Estimates, from a fitted model

Each compound, then its ML-estimated volume modulus [GPa]
Cd3 F12 O1 Pb4 is 64
Bi1 Cu1 O1 Si1 is 55
La1 O3 Tb1 is 143
Fe3P0.59S0.41 is 153
C1 Cr2 P1 is 205
Al1 La1 Sb2 is 62
Pd2 Pt2 Si7 Ta5 Y2 is 184
Al0.3Zr0.5F3.7 is 41.1
MgCo2As2 (space group I4/mmm) is 91
Ca2 Li2 S3 is 52
K2CS3 is 15.2
SnTeF6 is 25.1
TePbO4 is 78
Li2CuGeO5 is 78
Ni0.9Cu0.1O is 181
Co2 Eu1 N2 is 99
Mn0.54Sb0.46O2 is 155
Ti0.2Fe1.8O3 is 201
In12 Ir4 Y1 is 100
Mn2Se is 64
Na4B1.8V0.2O5 is 57
Ti0.05Ir0.95O2 (space group P42/mnm) is 297
O3 Rh1 Tm1 is 203
Gd3 Si10 Ti2 is 109